Learned estimates of DFT results for real and hypothetical materials (not simulated directly).

ML-r²SCAN predicts that LaZn2Ag [I4/mmm] has a volume-specific absorption cross-section σ_abs/V of a small sphere in H₂O (400–700 nm) of 22.3 μm²/μm³.
ML-r²SCAN predicts that Rh2Zn2Al7 [C2/m] has a volume-specific absorption cross-section σ_abs/V of a small sphere in H₂O (400–700 nm) of 10.1 μm²/μm³.
ML-r²SCAN gives BaPd4Tl2 [I4/mcm] a volume-specific absorption cross-section σ_abs/V of a small sphere in H₂O (400–700 nm) of 20.4 μm²/μm³.
ML-r²SCAN gives Ca2RhIn [Amm2] a volume-specific absorption cross-section σ_abs/V of a small sphere in H₂O (400–700 nm) of 26.1 μm²/μm³.
ML-r²SCAN predicts that LaCoNi [Imma] has a volume-specific absorption cross-section σ_abs/V of a small sphere in H₂O (400–700 nm) of 11.5 μm²/μm³.
ML-r²SCAN predicts that Sr2MgAl3Ge4 [P-4m2] has a volume-specific absorption cross-section σ_abs/V of a small sphere in H₂O (400–700 nm) of 10.5 μm²/μm³.
ML-r2SCAN+rVV10 predicts that Nb2CuNi5Se4S6 [P21/m] has a volume-specific absorption cross-section σ_abs/V of a small sphere in H₂O (400–700 nm) of 16.6 μm²/μm³.
ML-r²SCAN predicts that Ca2Ni2Ga3Mn [Cm] has a volume-specific absorption cross-section σ_abs/V of a small sphere in H₂O (400–700 nm) of 20.6 μm²/μm³.
ML-r²SCAN predicts that CuCrON [P4/mmm] has a volume-specific absorption cross-section σ_abs/V of a small sphere in H₂O (400–700 nm) of 13.1 μm²/μm³.
ML-r²SCAN predicts that Ba7PtAu4 [Cm] has a volume-specific absorption cross-section σ_abs/V of a small sphere in H₂O (400–700 nm) of 43.7 μm²/μm³.
ML-r²SCAN gives YSc3In16Cu8 [Cmm2] a volume-specific absorption cross-section σ_abs/V of a small sphere in H₂O (400–700 nm) of 11.3 μm²/μm³.
ML-r²SCAN predicts that Mg2Rh5GeSi2 [P4/mbm] has a volume-specific absorption cross-section σ_abs/V of a small sphere in H₂O (400–700 nm) of 18.4 μm²/μm³.
ML-r²SCAN gives Ni2LaB18 [P4/mmm] a volume-specific absorption cross-section σ_abs/V of a small sphere in H₂O (400–700 nm) of 13.2 μm²/μm³.
ML-r²SCAN predicts that HfMn2CoC [P4/mmm] has a volume-specific absorption cross-section σ_abs/V of a small sphere in H₂O (400–700 nm) of 10.5 μm²/μm³.
ML-r²SCAN gives Sc2Co2Ga [Immm] a volume-specific absorption cross-section σ_abs/V of a small sphere in H₂O (400–700 nm) of 14.7 μm²/μm³.
ML-r²SCAN predicts that LaNi2Ga [Ibam] has a volume-specific absorption cross-section σ_abs/V of a small sphere in H₂O (400–700 nm) of 17.7 μm²/μm³.
ML-r²SCAN predicts that Ca2Ru4InSn3 [P-4m2] has a volume-specific absorption cross-section σ_abs/V of a small sphere in H₂O (400–700 nm) of 21.9 μm²/μm³.
ML-r²SCAN gives SrVMnP2 [I-4m2] a volume-specific absorption cross-section σ_abs/V of a small sphere in H₂O (400–700 nm) of 14.0 μm²/μm³.
ML-r²SCAN gives La2Pt5Ga4 [Fmmm] a volume-specific absorption cross-section σ_abs/V of a small sphere in H₂O (400–700 nm) of 20.5 μm²/μm³.
ML-r²SCAN predicts that LaIrGa6 [P4/mmm] has a volume-specific absorption cross-section σ_abs/V of a small sphere in H₂O (400–700 nm) of 14.8 μm²/μm³.
ML-r²SCAN gives La6Zn6Si9Pd13Rh2 [P-4m2] a volume-specific absorption cross-section σ_abs/V of a small sphere in H₂O (400–700 nm) of 21.9 μm²/μm³.
ML-r²SCAN predicts that Al2Si2Pt3O [P-3m1] has a volume-specific absorption cross-section σ_abs/V of a small sphere in H₂O (400–700 nm) of 19.4 μm²/μm³.
ML-r²SCAN predicts that Ta2Cu9As4H2 [P21] has a volume-specific absorption cross-section σ_abs/V of a small sphere in H₂O (400–700 nm) of 12.3 μm²/μm³.
ML-r²SCAN gives Y3Sc3RhPtCu [P-6] a volume-specific absorption cross-section σ_abs/V of a small sphere in H₂O (400–700 nm) of 19.4 μm²/μm³.
ML-r²SCAN predicts that V8C3N2 [C2/m] has a volume-specific absorption cross-section σ_abs/V of a small sphere in H₂O (400–700 nm) of 12.9 μm²/μm³.
ML-r²SCAN predicts that Nb2WMo6 [C2/m] has a volume-specific absorption cross-section σ_abs/V of a small sphere in H₂O (400–700 nm) of 10.0 μm²/μm³.
ML-r²SCAN predicts that ZrMoRh2 [P4/mmm] has a volume-specific absorption cross-section σ_abs/V of a small sphere in H₂O (400–700 nm) of 9.5 μm²/μm³.
ML-r²SCAN gives SrMg11Au [C2/m] a volume-specific absorption cross-section σ_abs/V of a small sphere in H₂O (400–700 nm) of 11.4 μm²/μm³.
ML-r²SCAN gives Sc2Au4Al3Ge [P-4m2] a volume-specific absorption cross-section σ_abs/V of a small sphere in H₂O (400–700 nm) of 16.1 μm²/μm³.
ML-r²SCAN predicts that Pb3Y3ScO8 [R-3m] has a volume-specific absorption cross-section σ_abs/V of a small sphere in H₂O (400–700 nm) of 14.5 μm²/μm³.
ML-r²SCAN predicts that Y2Ir [Fm-3m] has a volume-specific absorption cross-section σ_abs/V of a small sphere in H₂O (400–700 nm) of 15.8 μm²/μm³.
ML-r²SCAN gives Mn8ZnFe2GeN6 [R-3m] a volume-specific absorption cross-section σ_abs/V of a small sphere in H₂O (400–700 nm) of 15.9 μm²/μm³.